Estimated by a model fitted to DFT

We ran surrogate r²SCAN+rVV10 on Pnma platinum monogermanide (001) with a Pnma Ir3Si4 (100) overlayer and found that its interfacial work of separation is 3.46 J/m^2.

We ran surrogate r²SCAN+rVV10 on I-42d silica (101) with a P-31c Ti3O (0001) overlayer (remark: this method failed a lab check: work of separation) and found that its interfacial work of separation is 3.75 J/m^2.

When P43212 copper(I) sulfide (102) with a P-3m1 samarium oxysulfide (0001) overlayer is calculated with surrogate r²SCAN+rVV10, the interfacial work of separation is 0.75 J/m^2.

When P-3m1 Co2AlSi2(0001) on Pm-3m ZrRh3(100) is calculated with surrogate r²SCAN+rVV10, the interfacial work of separation is 4.62 J/m^2.

We ran surrogate r²SCAN+rVV10 on Nb(110) on V2C(110) (ζ-Fe2N structure) (remark: this method has passed no lab check, and failed one on pairs that react) and found that its interfacial work of separation is 4.46 J/m^2.

When CuPd(110) on BaWO4(101) (scheelite structure) is calculated with surrogate r²SCAN+rVV10 (remark: this method failed a lab check: a work of adhesion's change between two substrates), the interfacial work of separation is 0.64 J/m^2.

We ran surrogate r²SCAN+rVV10 on I4/mmm Ca4As2O (103) with a P63/mmc tungsten diboride (0001) overlayer (remark: this method failed a lab check: work of separation) and found that its interfacial work of separation is 2.45 J/m^2.

When C2/m yttrium disilicate (110) with an I4/mmm VNi3 (101) overlayer is calculated with surrogate r²SCAN+rVV10 (remark: this method failed a lab check: work of separation), the interfacial work of separation is 1.94 J/m^2.